Rough figures, taken from calculations and perturbed at random.

With exchange and correlation described by approximate r²SCAN, the transition level above valence band (+2/+1) for a pair made of an O monovacancy and a Zr substitutional on Hf in hafnium dioxide (Pca2_1, no. 29) is about 2.9 eV.
Note on the Sb(01-12)/1L PtS2 contact: unrelaxed work of separation with approximate r²SCAN+rVV10 is 0.6 J/m².
Checked the approximate dielectric-dependent hybrid+SOC hole barrier from the first layer into the second for the β-(AlxGa1−x)2O3 (x = 0.25)–β-Al1.25In0.5Ga0.25O3 heterointerface, pseudomorphic on β-Al1.25In0.5Ga0.25O3(001) (remark: this method failed a lab check: barrier for holes) and got about 0.2 eV.
The approximate r²SCAN functional places the migration barrier (within the (0 0 1) plane) for Mn migration by the interstitial mechanism in BN (P63/mmc, hexagonal, charge +2, unpaired electrons: 5) at 0.2 eV.
Estimated unrelaxed work of separation for the TiN(100)/1L Bi2Te3 contact (approximate r²SCAN+rVV10): about 0.83 J/m².
For the binding energy (positive if they attract) (Fermi level at the host's own trapped hole's level) of a pair made of a Ta substitutional on Zr and a Si substitutional on Zr in baddeleyite (zirconium oxide), approximate HSE06 yields 0.1 eV.
Approximate r²SCAN | O-vacancy-assisted migration of O-site F in magnesia (Fm-3m, no. 225, rock-salt, q = +1) (remark: At the highest saddle the closed shell isn't the lowest electronic state) | top of the highest hop in which the guest moves | about 3.89 eV
For In0.5625Ga0.4375As0.5P0.5/In0.6875Al0.3125As0.5625P0.4375 on InP(001), approximate HSE06+SOC gives the electron barrier from the first layer into the second as 0.23 eV.
Approximate r²SCAN predicts the segregation energy (from the interior of Si) for interstitial Na at the Ge/Si(110) interface (0.8 × 10¹⁴ atoms per square centimeter) to be about -0.33 eV.
Going by approximate HSE06, the binding energy (positive if they attract) (between neutral defects) for a pair made of a B substitutional on C and a B substitutional on C in 4H-carborundum should be 1.35 eV.
The predicted work of separation for Rh(111)/MgGa2O4(001) (remark: this method failed a lab check: a work of adhesion's change between two substrates), using approximate r²SCAN+rVV10, is 1.01 J/m².
Property: transition level above valence band (0/-2); system: a pair made of a H interstitial defect and a Zn substitutional on Ga in ZB gallium(III) arsenide (remark: at or just beyond a band edge in HSE06); approximate HSE06 value: about 1.69 eV.
In this work, the metastable transition level below conduction band (+1/0) for C on O's site next to interstitial Cu in monoclinic HfO2 (P21/c) (remark: a level of C_O–Cu_i may be missing) at the approximate HSE06 level is 3.81 eV.
The value we adopt for the approximate r²SCAN binding energy (positive if they attract) (Sr_Hf(-2) + H_i(-1) → Sr_Hf–H_i(-3)) of Sr on Hf's site next to interstitial H in HfZrO4 (Pc, an ordered alloy) is about 0.43 eV.
